Predictions of a model fitted to DFT for materials that may not exist (not first-principles results):

[ML-r2SCAN meta-GGA] Sc2Pd3Si [P63/mmc]: E_ZPE = 31.7 meV/atom
[ML-r2SCAN meta-GGA] WNiGe [Pnma]: E_ZPE = 33.8 meV/atom
[ML-r2SCAN meta-GGA] ZrPt3C [Pm-3m]: E_ZPE = 34.8 meV/atom
[ML-r2SCAN+U] MnRuF6 [R-3]: E_ZPE = 52.7 meV/atom